Estimates, from a fitted model

Columns: ML-estimated average volume per atom [Å³ per atom]; ML-estimated hardness [GPa]; ML-estimated bulk modulus [GPa]; ML-estimated total thermal conductivity [W/m·K]; ML-estimated Debye temperature Θ_D [kelvin]
Ho5Ga2I9 (P21/c) | 35.8 1.54 23.8 0.65 150
RbLaP4O12 | 14.17 5.3 54 2.12 394
CdC2Se4.8S1.2 | 25.7 1.16 12.7 1.29 138
Cd0.6Mg0.4Al | 19.49 2.10 61 66 288
Ca7H12Br2 | 13.91 2.29 44.2 3.03 446
Fe0.9Mn0.1Ge | 13.49 7.3 137 3.28 405
Sc2PbS3.96O0.04 | 21.4 2.82 73 1.50 297
Nd2Sn0.99Eu0.01S5 (Pbam, #55) | 21.5 3.44 81 1.32 295
Cr2SeO7 | 11.79 7.3 80 5.3 477
CaCoAs2O7 | 12.54 4.63 78 2.62 412
KBa4Al2B8Cl3O18 | 14.11 4.94 60 2.12 391
SrBaH2B5ClO10 | 11.29 4.65 66 1.83 443
PrGd2BrO4 | 17.44 4.59 91 2.08 302
Ce2Ga5Ge | 20.9 4.02 80 9.5 283
Ca2NiMoO6 | 11.38 8.1 148 2.67 508
Ge4S9 | 25.1 1.58 17.9 4.91 233
Rb4MgTa2V2O13 | 16.31 4.92 56 1.75 331
GaAgH5C2N3 (Imma, #74) | 11.48 2.07 19.7 1.26 250
CoNbP | 12.73 10.8 219 11.4 496
Pr2H8S3O16 | 10.78 2.24 49.0 1.35 352
Cu1.89Ni0.11O | 12.66 2.37 116 3.81 196
Mo2Fe0.9Co0.1B2 (P4/mbm) | 10.51 18.7 289 26.6 667
Y3Fe0.9Mn0.1O7 | 12.64 10.2 155 2.83 485
CuInNi2 | 13.18 3.22 146 89 331
Sr13Er8Zn4Pt4O37 | 13.55 8.4 139 1.59 381
K6Al2Ag2Pt3O10 | 16.15 4.30 66 1.45 287
KLiSeO4 (P6_3, #173) | 15.47 1.74 29.3 1.61 316
Zn3AsN (Pnma, #62) | 14.75 4.59 99 3.21 346
Na2HgB9Se9 | 21.1 2.92 22.1 1.91 201
C8H2O8Os3Se2 | 16.79 3.25 17.5 3.82 200
Pb2ZnO3 | 17.28 2.68 40.5 1.64 197
Na0.1Rb0.9CeH2S2O9 | 13.36 3.28 39.0 1.87 331